| formula | space group | method | ρλ along the most favorable axis [×10⁻¹⁶ Ω m²] |
|---|---|---|---|
| Rh3IrPd2 | Imma | ML-r2SCAN | 5.11 |
| Ba2MgRh4Sb3 | P-4m2 | ML-r2SCAN+rVV10 | 15.7 |
| Ca3AlSi3 | C2/m | ML-r2SCAN | 44.1 |
| Cu2P7Pd30Rh | C222 | ML-r2SCAN | 18.5 |